ML-r²SCAN with hybrid band edges predicts that the amorphous Al0.7Dy0.3O1.5/Ga2AsSb insulator-semiconductor interface (remark: a learned potential made the glass; this method failed a lab check; 4f levels left out) has a conduction-band offset (Al0.7Dy0.3O1.5 minus Ga2AsSb) of 2.62 eV.
ML-r²SCAN with hybrid band edges predicts that the amorphous AlYO3/Ge7Sn insulator-semiconductor interface (remark: a learned potential made the glass; this method failed a lab check) has a conduction-band offset (AlYO3 minus Ge7Sn) of 3.22 eV.